Values estimated by a neural network for known or invented materials (not simulated directly)

| Compound | Space group | Case | Method | Result |
|---|---|---|---|---|
| Mg4Be11Cd8As17 | P63/mmc, #194 | (20-21) slab | ML-r2SCAN | surface energy 0.64 J/m² |
| Rb2TeF4 | Pnma, #62 | - | ML-r2SCAN | energy of formation -2.46 eV per atom |